Estimated by a model fitted to DFT

compound  method  remark  work of separation [J/m2]
R-3 MgPdF6(01-12) on Pnna SnWO4(010)  ML-r2SCAN+rVV10  -  1.7
Sr(101̄0) on a KPrS₂(0001) substrate  ML-r2SCAN+rVV10  this method failed a lab check: work of separation  0.6
NbAs(001) on a PdCoO₂(011̄2) substrate  ML-r2SCAN+rVV10  -  3.8
Pnma LaInO3(001) on P-62m SrP(10-10)  ML-r2SCAN+rVV10  -  1.8
HfS₂(0001) on an Ac₂O₃(011̄1) substrate  ML-r2SCAN+rVV10  -  1
P21/m V2O5(001) on Fm-3m SrO(100)  ML-r2SCAN+rVV10  -  0.6
Si₂N₂O(110) on a ferroelectric orthorhombic HfO₂(100) substrate  ML-r2SCAN+rVV10  -  2.8
P6/mmm CoSn(0001) on P63/mmc V2AlC(0001)  ML-r2SCAN+rVV10  -  5.2
YGe(111) on a Nb₃B₂(111) substrate  ML-r2SCAN+rVV10  -  3.1
RuAl(110) on a TaN(112̄0) [P6̄m2] substrate  ML-r2SCAN+rVV10  -  4
LaCd(111) on a SrTl(100) substrate  ML-r2SCAN+rVV10  -  1.8
AlF₃(0001) on a BaCu₂Se₂(001) substrate  ML-r2SCAN+rVV10  -  1